ML-HSE06 gives BaEuAg2S2F2 in P4mm a predicted band gap of 1.60 eV.
ML-PBEsol predicts that the (11-21) surface of Ta5Ge3N in P63/mcm has a surface energy per unit area of 1.93 J m-2.
ML-r2SCAN predicts that BaBe<sub>2</sub>As<sub>2</sub> in I4/mmm, #139 has a predicted band gap of 0.53 eV.
ML-r2SCAN gives V<sub>4</sub>GaSnN<sub>2</sub> in Pmmn, #59 a ΔH<sub>f</sub> of -0.73 eV atom⁻¹.